Properties predicted by machine learning for materials that may not exist (not first-principles results)

| formula | space group | method | stiffness matrix element C12 [GPa] |
|---|---|---|---|
| Sc2PdTe4 | C2/m, monoclinic | ML-r2SCAN+rVV10 | 35 |